Compound & Functional & Remark & Schottky barrier Φ$_{n}$ [eV] \\
\hline
nickel monoaluminide (110)–α-In$_{2}$Se$_{3}$ monolayer (octahedral indium down) interface & ML-r2SCAN+rVV10 with HSE06 band edges & this method failed a lab check & -0.15 \\
antimony(0001)–germanium selenide monolayer interface & ML-r2SCAN+rVV10 with HSE06 band edges & this method failed a lab check & 1.05 \\
monolayer GaS on TiN(110) & ML-r2SCAN+rVV10 with HSE06 band edges & this method failed a lab check & 0.87 \\
tantalum nitride (100)–zirconium nitride chloride monolayer interface & ML-r2SCAN+rVV10 with HSE06 band edges & this method failed a lab check & -0.20 \\
tantalum carbide (100)–tin monoxide monolayer interface & ML-r2SCAN+rVV10 with HSE06 band edges & this method failed a lab check & 1.30 \\
monolayer WSe2 on Au(110) & ML-r2SCAN+rVV10 with HSE06 band edges & this method failed a lab check & 0.72 \\
iron(110)–tungsten disulfide monolayer interface & ML-r2SCAN+rVV10 with HSE06 band edges & this method failed a lab check & 0.78 \\
osmium(0001)–bismuth oxyiodide monolayer interface & ML-r2SCAN+rVV10 with HSE06 band edges & this method failed a lab check & -0.50 \\
titanium diselenide–germanium selenide monolayer interface & ML-r2SCAN+rVV10 with HSE06 band edges & this method failed a lab check & 1.80 \\
Td-MoTe$_{2}$–tin disulfide monolayer interface & ML-r2SCAN+rVV10 with HSE06 band edges & this method failed a lab check & 0.27 \\
thallium(0001)–molybdenum disulfide monolayer interface & ML-r2SCAN+rVV10 with HSE06 band edges & this method failed a lab check & 0.22 \\
tantalum nitride (110)–zirconium nitride chloride monolayer interface & ML-r2SCAN+rVV10 with HSE06 band edges & this method failed a lab check & -0.21 \\
zirconium silicon selenide–bismuth oxyiodide monolayer interface & ML-r2SCAN+rVV10 with HSE06 band edges & this method failed a lab check & 0.11 \\
monolayer TiS3 on Cu(110) & ML-r2SCAN+rVV10 with HSE06 band edges & this method failed a lab check & 0.20 \\
tantalum nitride (100)–bismuth oxybromide monolayer interface & ML-r2SCAN+rVV10 with HSE06 band edges & this method failed a lab check & -0.81 \\
monolayer arsenene on CoSi2(110) & ML-r2SCAN+rVV10 with HSE06 band edges & this method failed a lab check & 0.74 \\
indium(001)–palladium diselenide monolayer interface & ML-r2SCAN+rVV10 with HSE06 band edges & this method failed a lab check & 0.65 \\
copper(100)–tungsten diselenide monolayer interface & ML-r2SCAN+rVV10 with HSE06 band edges & this method failed a lab check & 0.71 \\
gold(111)–platinum ditelluride monolayer interface & ML-r2SCAN+rVV10 with HSE06 band edges & this method failed a lab check & 0.74 \\
zirconium ditelluride–antimony telluride monolayer interface & ML-r2SCAN+rVV10 with HSE06 band edges & this method failed a lab check & 0.42 \\
monolayer PtTe2 on Mg(10-10) & ML-r2SCAN+rVV10 with HSE06 band edges & this method failed a lab check & 0.81 \\
copper(111)–indium monoselenide monolayer interface & ML-r2SCAN+rVV10 with HSE06 band edges & this method failed a lab check & 0.23 \\
tin(101)–WSi$_{2}$N$_{4}$ monolayer interface & ML-r2SCAN+rVV10 with HSE06 band edges & this method failed a lab check & 1.09 \\
titanium nitride (110)–gallium telluride monolayer interface & ML-r2SCAN+rVV10 with HSE06 band edges & this method failed a lab check & 0.44 \\